Formula	Symmetry	System	Functional	Remark	Result
CsSO3Cl	P21/c	-	ML-DFT-r2SCAN	-	effective mass of electrons 1.82 mₑ
AgCuInF₆ (silver copper indium fluoride)	C2/c	(111̄) surface	ML-r²SCAN+rVV10	-	VBM depth below vacuum 6.55 eV
cubic YSb(100)/tetragonal SnO₂(100)	-	-	ML-r²SCAN+rVV10	this method failed a lab check	work per unit area to separate the interface into two free surfaces 1.27 J/m²
amorphous Si33.9Sr6.9O27.8N31.3	-	-	ML-r²SCAN with HSE06's shift	a learned potential made the glass; this method failed a lab check	predicted band gap energy by the Tauc method 4.94 eV
RbPO₃(010)	P2₁/c	from the bulk band edges	ML-DFT-r2SCAN	-	VBM depth below vacuum 6.85 eV
CuWO4	P2/c	-	ML-DFT-r2SCAN	without LO-TO splitting	highest-frequency Γ mode without LO–TO splitting 894 cm-1
stack with a mixed oxide of magnesium (50%) and beryllium (50%) between amorphous SiO₂ and amorphous HfO₂	-	-	ML-DFT-r2SCAN	a learned potential made the glass; this method failed a lab check; the HfO2 is largely crystalline	ΔVth -0.152 V
ML α-In₂Se₃ (octahedral In down)/NiSi₂(110)	-	-	ML-r²SCAN+rVV10	-	unrelaxed work of adhesion 0.71 J/m²
GaRuO₃ (gallium ruthenium oxide)	P1̄	-	ML-DFT-r2SCAN	-	αV/3 at 300 K 5.1 ×10⁻⁶ K⁻¹
stack with a mixed oxide of phosphorus (75%) and lead (25%) between amorphous SiO₂ and amorphous HfO₂	-	-	ML-DFT-r2SCAN	a learned potential made the glass; this method failed a lab check; the HfO2 is largely crystalline	ΔVth -0.700 V
intermetallic LaCuAu₁₁	C2/m	-	ML-DFT-r2SCAN	-	ΔEf -0.25 eV/atom
interface of InAsP (P content 25%) with In₀.₇₅Al₀.₂₅As₀.₅Sb₀.₅, (001) orientation, at the in-plane lattice constant of GaP	-	-	ML-HSE06 + spin-orbit coupling	this method failed a lab check	CBO (In₀.₇₅Al₀.₂₅As₀.₅Sb₀.₅ − InAs₀.₇₅P₀.₂₅) 0.19 eV
cubic TiN(100)/Fe2P-type Pd₂Si(0001)	-	-	ML-r²SCAN+rVV10	this method failed a lab check	work per unit area to separate the interface into two free surfaces 1.86 J/m²
intermetallic Mn₃Pd₁₂In	P4/mmm	-	ML-DFT-r2SCAN	-	Drude plasma frequency 4.49 eV
intermetallic MgPd₄GaAl₂	R3̄m	-	ML-DFT-r2SCAN	-	elastic shear modulus 50 GPa
interface of AgSbO₃ with NaTa₀.₅Sb₀.₅O₃, (001) orientation, at the in-plane lattice constant of BiAl₀.₇₅Ga₀.₂₅O₃	-	-	an ML model of a dielectric-dependent hybrid + spin-orbit coupling	this method failed a lab check	VBO (AgSbO₃ − NaTa₀.₅Sb₀.₅O₃) 1.49 eV
intermetallic NbMo₂V(112)	Immm	-	ML-DFT-r2SCAN	-	WF 4.54 eV
Ba₈Y₈O₁₉ (barium yttrium oxide)	Pm	-	ML-r²SCANh	-	static k value 23.0
Cu3Tc on amorphous Al2O3	-	-	ML-DFT-r2SCAN	a learned potential made the glass; this method failed a lab check	Φm,eff 4.10 eV
K₂In₃CrF₁₂ (potassium indium chromium fluoride)	R3̄m	-	ML-DFT-HSE06	-	predicted VBM–CBM gap 0.84 eV
ScNiPdSi (scandium nickel palladium silicide)	I4̄m2	-	ML-DFT-r2SCAN	-	predicted VBM–CBM gap 0.00 eV
Ta₈O (tantalum oxide)	Fmmm	(001) surface	ML-DFT-r2SCAN	-	surface energy σ 2.39 J/m²
amorphous SiO2/HfO2 with an oxide layer of 75% Ce and 25% Ta	-	-	ML-DFT-r2SCAN	a learned potential made the glass; this method failed a lab check; the HfO2 is largely crystalline	ΔVth -0.473 V
cubic SiC₂N₄(110)/hexagonal CdSe(0001)B, fit 2	-	-	ML-r²SCAN+rVV10 with HSE06 band edges	-	VBO (SiC₂N₄ − CdSe) -1.20 eV